Machine-learning estimates, not calculations

| Compound | Space group | System | Functional | Remark | Result |
|---|---|---|---|---|---|
| corundum alumina | - | carbon interstitial migration, charge state +2 | surrogate r²SCAN | - | migration barrier 2.98 eV |
| zinc-blende SiGe | F-43m | Bi on Ge's site next to interstitial Ge, an ordered alloy | ML-predicted HSE06 | - | binding energy of the complex (energy cost of separating the pair) for (Bi_Ge-Ge_i)^{+1} from Bi_Ge^{+1} + Ge_i^{0} 0.09 eV |
| beta-silicon nitride | P6_3/m, #176 | germanium–tantalum complex (GeSi–TaSi) | ML-predicted HSE06 | shallow levels aren't counted | (-2/-3) CTL above the VBM 5.54 eV |
| 4H-SiC | P63mc | Te on C's site next to interstitial Ni | ML-predicted HSE06 | - | binding energy of the complex (energy cost of separating the pair) for Fermi level at the valence band maximum -0.99 eV |
| Y2O3 | Ia-3 | Nb migration by the vacancy mechanism, bixbyite, on Y's site, paired with a vacancy of Y, charge -2 | ML-predicted HSE06 | - | migration barrier 3.16 eV |
| monoclinic ordered Hf0.5Zr0.5O2 | Pc, #7 | rhenium–vacancy complex (ReHf–VO), chemically ordered alloy | estimated HSE06 | - | binding energy of the complex (energy cost of separating the pair) for (Re_Hf-Vac_O)^{+3} from Re_Hf^{+1} + Vac_O^{+2} 0.06 eV |
| wurtzite GaN | P63mc | As on Ga's site next to interstitial Li | ML-HSE06 | shallow levels aren't counted | (+3/+1) CTL above the VBM 1.85 eV |
| c-boron arsenide | - | germanium–vacancy complex (GeB–VB) | estimated HSE06 | - | binding energy of the complex (energy cost of separating the pair) for (Ge_B-Vac_B)^{-2} from Ge_B^{+1} + Vac_B^{-3} 1.63 eV |
| m-zirconia | - | magnesium–nitrogen complex (Mg_Zr–N_i) | surrogate HSE06 | shallow levels aren't counted | (0/-1) CTL above the VBM 2.64 eV |
| cubic gallium arsenide | - | tantalum–chromium complex (Ta_Ga–Cr_i) | estimated HSE06 | shallow levels aren't counted | (+1/0) CTL above the VBM 0.98 eV |
| monoclinic IGZO | P2/m, #10 | germanium–oxygen complex (Ge_Ga–O_i), chemically ordered alloy | ML-predicted HSE06 | - | binding energy of the complex (energy cost of separating the pair) for (Ge_Ga-O_i)^{+2} from Ge_Ga^{+1} + O_i^{+1} -0.76 eV |
| zinc-blende aluminum arsenide | - | silicon interstitial migration, charge state +4 | ML-estimated r²SCAN | - | migration barrier 1.93 eV |
| ferroelectric orthorhombic hafnium oxide | - | tellurium–vacancy complex (TeO–VHf) | ML-estimated HSE06 | shallow levels aren't counted | (0/-2) CTL above the VBM 2.6 eV |
| sphalerite zinc selenide | - | carbon–nitrogen complex (CSe–NSe) | estimated HSE06 | shallow levels aren't counted | (+1/-1) CTL above the VBM 0.69 eV |
| TiSi2 | Fddd | O migration by the vacancy mechanism, C54, on Ti's site, paired with a vacancy of Ti | surrogate r²SCAN | - | migration barrier 3.62 eV |
| zinc-blende cadmium telluride | F-43m, #216 | bromine–cadmium complex (Br_Te–Cd_i) | estimated HSE06 | - | binding energy of the complex (energy cost of separating the pair) for Fermi level at the valence band maximum -0.56 eV |